Estimates for ideal, clean interfaces

Calculations on the fcc nickel (110)/tetragonal Cr$_{5}$B$_{3}$ (101) interface with surrogate r2SCAN+rVV10 yield a work of separation of 4.91 J/m². With surrogate r2SCAN+rVV10, we obtain for I4/m Zr5Te4(110) on I4/mmm K2HgO2(001) (remark: this method failed a lab check: work of separation) a work of separation of 0.32 J/m². With surrogate r2SCAN+rVV10, we obtain for the trigonal neodymium oxyselenide (0001)/hexagonal indium nitride (10$\bar{1}$0) interface a work of separation of 1.19 J/m². Calculations on the tetragonal germanium dioxide (100)/rhombohedral sodium yttrium sulfide (10$\bar{1}$4) interface with surrogate r2SCAN+rVV10 yield a work of separation of 0.41 J/m². Calculations on the tetragonal boron arsenate (100)/monoclinic Ag$_{2}$SiS$_{3}$ (001) interface with surrogate r2SCAN+rVV10 yield a work of separation of 0.26 J/m². With surrogate r2SCAN+rVV10, we obtain for Fm-3m Fe3Al(100) on Fm-3m Au(100) a work of separation of 3.88 J/m². With surrogate r2SCAN+rVV10, we obtain for Fm-3m Ir(100) on P31c Si3N4(10-10) (remark: this method failed a lab check: work of separation) a work of separation of 3.28 J/m². With surrogate r2SCAN+rVV10, we obtain for the AlB2-type ytterbium disilicide (11$\bar{2}$0)/tetragonal strontium peroxide (001) interface (remark: this method failed a lab check: work of separation) a work of separation of 1.55 J/m². Calculations on the tetragonal BaNb$_{4}$O$_{6}$ (100)/tetragonal calcium molybdate (001) interface with surrogate r2SCAN+rVV10 (remark: this method failed a lab check: work of separation) yield a work of separation of 1.69 J/m². Calculations on the rhombohedral Ti$_{5}$Al$_{2}$C$_{3}$ (0001)/trigonal Li$_{2}$CeP$_{2}$ (0001) interface with surrogate r2SCAN+rVV10 (remark: this method failed a lab check: work of separation) yield a work of separation of 2.35 J/m². With surrogate r2SCAN+rVV10, we obtain for the cubic LaPb$_{3}$ (111)/orthorhombic YGe$_{3}$ (001) interface a work of separation of 1.4 J/m². Calculations on Pm-3m KMgF3(100) on F-43m CdS(100) with surrogate r2SCAN+rVV10 yield a work of separation of 0.76 J/m². Calculations on the cubic rubidium chloride (100)/tetragonal lanthanum oxyfluoride (001) interface with surrogate r2SCAN+rVV10 yield a work of separation of 0.37 J/m². With surrogate r2SCAN+rVV10, we obtain for F-43m ZnSe(110) on R3m ZrCl2(0001) a work of separation of 0.19 J/m². Calculations on the cubic tantalum carbide (100)/hexagonal lead iodide (0001) [4H polytype] interface with surrogate r2SCAN+rVV10 (remark: this method failed a lab check: work of separation) yield a work of separation of 0.44 J/m². With surrogate r2SCAN+rVV10, we obtain for the orthorhombic Ba$_{3}$P$_{4}$ (010)/cubic lithium telluride (111) interface a work of separation of 0.57 J/m². Calculations on the WC-type molybdenum phosphide (0001)/tetragonal Ta$_{5}$Ge$_{3}$ (101) interface with surrogate r2SCAN+rVV10 yield a work of separation of 4.68 J/m². Calculations on the tetragonal cobalt distannide (101)/hexagonal dysprosium (0001) interface with surrogate r2SCAN+rVV10 yield a work of separation of 2.6 J/m². Calculations on the cubic cadmium telluride (110)/perovskite gadolinium scandate (100) interface with surrogate r2SCAN+rVV10 yield a work of separation of 0.47 J/m². Calculations on the hexagonal ruthenium (0001)/tetragonal Rb$_{2}$CaH$_{4}$ (001) interface with surrogate r2SCAN+rVV10 (remark: this method failed a lab check: work of separation) yield a work of separation of 0.91 J/m². With surrogate r2SCAN+rVV10, we obtain for the cubic LaPd$_{3}$ (110)/B20 PdGa (110) interface a work of separation of 3.06 J/m². With surrogate r2SCAN+rVV10, we obtain for a film of hafnium (0001) on Zr-terminated strontium zirconate (010) (remark: this method failed a lab check: a work of adhesion's change between two substrates) a work of separation of 2.03 J/m². With surrogate r2SCAN+rVV10, we obtain for the orthorhombic IrGe (011)/fcc palladium (111) interface a work of separation of 3.29 J/m². Calculations on the tetragonal niobium tetratelluride (100)/orthorhombic vanadium monoboride (010) interface with surrogate r2SCAN+rVV10 yield a work of separation of 2.34 J/m².